Machine-learned estimates follow: all values approximate what the named method would give, and none is a calculation or measurement. Some random noise has been added.

According to estimated r²SCAN+rVV10, the separation energy per unit area (after relaxation, impurity kept on the side that minimizes the energy) for Li(110) bonded to Si₃N₄(0001) (α-silicon nitride structure) with H at a dose of 3.9e14 cm^-2 in between (remark: this method failed its lab check) equals 1.90 J m⁻².
Result for an interstitial B atom held at a complex of one vacancy and four Ga on adjoining lattice sites in diamond cubic Si (Fd-3m), estimated HSE06 level, trapping energy (energy released when the neutral cluster binds one more neutral interstitial): 3.7 eV.
The short answer is that the estimated r²SCAN segregation energy for an interface between Ti₂Pd₃ and Si(001) containing N on the Si sublattice (remark: an idealized interface) is -2.2 eV.
Estimated r²SCAN puts the interfacial segregation energy (energy at the preferred interface site, taking the semiconductor interior as zero) for an interstitial Pd atom at the boundary between Si(111) and a film of Zn (hcp) (remark: an idealized interface) at -2.0 eV.
We report the estimated HSE06 binding energy Eb (energy released on pairing) for neutral defects for a Hf–Ta defect pair (Hf_Si–Ta_Ge) in zinc-blende SiGe (F4̄3m, ordered alloy) as 1.80 eV.
Within estimated r²SCAN+rVV10, the work of adhesion (energy per area to part the interface into relaxed surfaces, leaving the impurity where the energy is lower) for TiAl(101) bonded to HfO₂(111) (baddeleyite structure) with Cl impurities at 7.2e14 cm⁻² in between (remark: this method failed a lab check: a work of adhesion's change between two substrates) comes to about 0.30 J m⁻².
Density functional theory with estimated r²SCAN+rVV10 puts the relaxed work of adhesion for Ru(0001)/CdF₂(111) (fluorite type) with F at an areal density of 8.0 nm^-2 between film and substrate (remark: this method failed a lab check: a work of adhesion's change between two substrates) at about 1.61 J m⁻².
The estimated HSE06 value of the Eb (neutral defects, positive = bound) for an interstitial cobalt atom next to a phosphorus-on-silicon substitution in 4H-SiC is 1.8 eV.
The predicted segregation energy (final minus initial energy as the dopant leaves the semiconductor interior for the best interface site) for a single As atom replacing Ge at the boundary between Ge(001) and a film of GdSi₂ (ThSi2 type) (remark: an idealized interface), using estimated r²SCAN, is -2.10 eV.
